Rough figures, taken from calculations and perturbed at random

approximate HSE06 predicts that a nearest-neighbor Na_i–In_Si pair in Si has a pair binding energy (> 0 is attractive) for (In_Si–Na_i) (q = 0) from In_Si (q = -1) + Na_i (q = +1) of 0.74 eV.